These notes report only estimates from a machine-learned model of what the named methods would give, not calculations or measurements. Some random noise has been added.

Evaluating the neutral-interstitial binding energy for the Li_i defect added to the BiV cluster in Ge (Fd-3m) with estimated HSE06 gives 1.7 eV.
Question: For the Sb-on-In substitution in the first coordination shell of one vanadium atom in place of a host Ga atom in In0.5Ga0.5As, with In and Ga in alternate (001) planes (the real alloy is mostly random) (remark: all defects neutral), what is the pair binding energy in estimated HSE06? Answer: 0.6 eV.
For the interface between Ag(111) and pseudobrookite-type Ta3N5(011) containing an amount of H equivalent to 0.93 ML (remark: not checked against measurements), the relaxed separation energy per unit area expected from estimated r2SCAN is about 0.1 J/m2.
In this work, the interfacial segregation energy for one S atom in place of a host Si atom sitting between the Er film and the Si(001) surface (remark: an idealized interface) at the estimated r2SCAN level is about -3.6 eV.
The estimated HSE06 value of the pair binding strength (energy by which the neutral pair lies below its separate neutral constituents) for the nearest-neighbour configuration of the In_Sn substitutional defect and an interstitial Zn atom in rutile SnO2 is 2.88 eV.
In the estimated r2SCAN description of Zn substituting for Ge placed at the Sb-on-Ge(001) interface (remark: an idealized interface), the segregation energy (negative when the best interface site is more stable than a site inside the semiconductor) is -1.2 eV.
Turning to the As_Si substitutional defect at an interface site in the BeAu/Si(111) stack (remark: an idealized interface), the estimated r2SCAN dopant segregation energy (best interface site relative to the semiconductor interior, negative if the interface is preferred) amounts to -0.51 eV.
For the incremental binding energy (separate cluster and interstitial minus the combined complex, all neutral) of an interstitial Ag atom trapped by a complex of one vacancy and three Ga on adjoining lattice sites in Ge, estimated HSE06 yields 3.1 eV.
Turning to the first-neighbour pair formed by vanadium at an interstitial site and In on the Si sublattice in silicon (remark: all defects neutral), the estimated HSE06 defect-defect binding energy amounts to 1.61 eV.
According to estimated HSE06, the pair dissociation energy (energy needed to split the neutral pair into isolated neutral defects) for ZnSe with substitutional N on the Se site sitting right next to an interstitial Zn atom equals 2.7 eV.
